Task: estimate the ML-r²SCAN+rVV10 with HSE06 band edges result for Cr (110) deposited on BaWO4 (101) (scheelite type).
Answer: Schottky barrier height for electrons 1.42 eV

Task: estimate the ML-r²SCAN+rVV10 with HSE06 band edges result for NiAl (110) deposited on Sr-ended SrHfO3 (101) (orthorhombic perovskite type).
Answer: Schottky barrier height for electrons 1.92 eV

Task: estimate the ML-r²SCAN+rVV10 with HSE06 band edges result for Be (0001) deposited on SiO2 (001) (α-cristobalite structure).
Answer: Schottky barrier height for electrons 3.03 eV

Q: What does ML-r²SCAN+rVV10 with HSE06 band edges give for CuZn (110) deposited on HfGeO4 (001) (scheelite type)?
A: The Schottky barrier height for electrons is 1.71 eV.

Q: What does ML-r²SCAN+rVV10 with HSE06 band edges give for Ga (010) deposited on Li-ended LiAlO2 (101) (γ-LiAlO2 type)?
A: The Schottky barrier height for electrons is 2.69 eV.

Task: estimate the ML-r²SCAN+rVV10 with HSE06 band edges result for In (101) deposited on KTaO3 (110) (cubic perovskite type).
Answer: Schottky barrier height for electrons -0.57 eV

Task: estimate the ML-r²SCAN+rVV10 with HSE06 band edges result for Au(111) on KMgF3(110) (cubic perovskite structure).
Answer: Schottky barrier height for electrons 4.29 eV

Task: estimate the ML-r²SCAN+rVV10 with HSE06 band edges result for CuPd(110) on ZnF2(110) (rutile structure).
Answer: Schottky barrier height for electrons 1.66 eV

Task: estimate the ML-r²SCAN+rVV10 with HSE06 band edges result for Pd (001) deposited on C (001) (diamond structure).
Answer: Schottky barrier height for electrons 4.46 eV

Q: What does ML-r²SCAN+rVV10 with HSE06 band edges give for Mo (110) deposited on BaO (001) (rock salt type)?
A: The Schottky barrier height for electrons is 0.49 eV.

Task: estimate the ML-r²SCAN+rVV10 with HSE06 band edges result for TiN (001) deposited on Nb2O5 (100) (B-type pentoxide type).
Answer: Schottky barrier height for electrons 0.38 eV

Task: estimate the ML-r²SCAN+rVV10 with HSE06 band edges result for CuZn(110) on Ca-ended CaZrO3(010) (orthorhombic perovskite structure).
Answer: Schottky barrier height for electrons 2.11 eV

Q: What does ML-r²SCAN+rVV10 with HSE06 band edges give for Cd (0001) deposited on SrMoO4 (001) (scheelite type)?
A: The Schottky barrier height for electrons is 0.78 eV.

Task: estimate the ML-r²SCAN+rVV10 with HSE06 band edges result for Ta(110) on LiNbO3(11−20) (lithium niobate structure).
Answer: Schottky barrier height for electrons 0.77 eV

Q: What does ML-r²SCAN+rVV10 with HSE06 band edges give for Ir (111) deposited on CaMoO4 (001) (scheelite type)?
A: The Schottky barrier height for electrons is 1.01 eV.

Q: What does ML-r²SCAN+rVV10 with HSE06 band edges give for Bi(0001) on BaO-ended BaZrO3(001) (cubic perovskite structure)?
A: The Schottky barrier height for electrons is 2.84 eV.

Task: estimate the ML-r²SCAN+rVV10 with HSE06 band edges result for Ta (110) deposited on YVO4 (100) (zircon type).
Answer: Schottky barrier height for electrons 0.35 eV

Task: estimate the ML-r²SCAN+rVV10 with HSE06 band edges result for Os (0001) deposited on TiO2-ended BaTiO3 (001) (cubic perovskite type).
Answer: Schottky barrier height for electrons 0.19 eV

Q: What does ML-r²SCAN+rVV10 with HSE06 band edges give for Sb (0001) deposited on BaSO4 (100) (baryte type)?
A: The Schottky barrier height for electrons is 3.53 eV.

Task: estimate the ML-r²SCAN+rVV10 with HSE06 band edges result for Ni (111) deposited on Mg-ended KMgF3 (001) (cubic perovskite type).
Answer: Schottky barrier height for electrons 4.71 eV

Q: What does ML-r²SCAN+rVV10 with HSE06 band edges give for Pb (111) deposited on LaInO3 (100) (orthorhombic perovskite type)?
A: The Schottky barrier height for electrons is 1.30 eV.

Q: What does ML-r²SCAN+rVV10 with HSE06 band edges give for Fe(110) on NaCl(001) (rock salt structure)?
A: The Schottky barrier height for electrons is 2.46 eV.

Q: What does ML-r²SCAN+rVV10 with HSE06 band edges give for Au (111) deposited on GaN (10−10) (wurtzite type)?
A: The Schottky barrier height for electrons is 1.59 eV.

Task: estimate the ML-r²SCAN+rVV10 with HSE06 band edges result for Nb (110) deposited on BaWO4 (001) (scheelite type).
Answer: Schottky barrier height for electrons 1.48 eV